# A fitted model's guesses for real and hypothetical materials (not simulated directly)

We ran ML-DFT (r2SCAN) on orthorhombic CaTa₂O₆ in Pbcn (at 300 K) and found that its isotopically pure lattice thermal conductivity is 5 W/(m K).
When glassy La₀.₆₂Al₀.₂₃Hf₀.₁₅O₁.₅₇₅ is calculated with ML-r²SCAN with HSE06's shift (remark: a learned potential made the glass; this method failed a lab check), the predicted Tauc gap is 5.4 eV.
We ran ML-DFT (r2SCAN) on monoclinic NaCu₃Ag₂S₆O₂₄ in P2₁ (at 300 K) and found that its isotopically pure lattice thermal conductivity is 1.0 W/(m K).
We ran ML-r²SCAN+rVV10 on ML MoSSe (Se side down) in contact with Cu₃Au(111) and found that its unrelaxed work of separation is 0.7 J/m².
We ran ML-r²SCAN+rVV10 with HSE06 band edges on a hafnium silicate (100)/Sb₂Te₂Se(0001) stack, lattice match 2 and found that its valence offset (film less substrate) is -4.3 eV.
We ran ML-DFT (r2SCAN) on triclinic Al₂Si₂RuO₉ in P1 and found that its electronic permittivity by r2SCAN is 3.7.
We ran ML-DFT (r2SCAN) on monoclinic O₇B₅As₇ in Cm and found that its formation energy is -1.5 eV/atom.
When Pb2TcO6 in Pnnm is calculated with ML-hybrid DFT (HSE06), the formation energy is -1.1 eV/atom.